Estimates, from a fitted model

compound | ML-estimated electrical resistivity [μΩ·cm]
PdRh₂S₄: 439
GdFe4In8: 98
P6Ni16Si7: 92
PrAl₀.₄₉Si₁.₅₁: 62
PrSc₂Si₂: 84
Mg₃N [P6₃/mcm, #193]: 24.2
Sr3Ni13Rh4: 30.1
InCu: 9.7
C₂Ni₃: 58
Ti0.91Si0.09: 99
NiOSb: 28.8
Fe₃Ni₀.₉Hg₀.₁N: 119
FePd₂: 11.0
AgGeNd: 129
AlCa₂Si₂: 72
Os₂P [P4/nmm, #129]: 62
Al₄Fe₃: 138
Eu₂Ge₃Pd: 164
Fe₀.₉₅Ir₀.₀₅: 22.3
FeNbS₂: 362
Sr3Rh4Sb13 [Pm-3n]: 149
AlO₂Sn: 10.0
NSr₃: 27.0
CeGe₂Mg₂: 106
ErSi₆V₆: 94
TaSiP: 78
FeNi2Te4: 110
La₁.₈₅Nb₀.₁₅Sb: 299
IrNiPt₃: 20.5
B₂GaIr₂: 91
RhSV [P2₁3, #198]: 235
GaYbZn: 45.5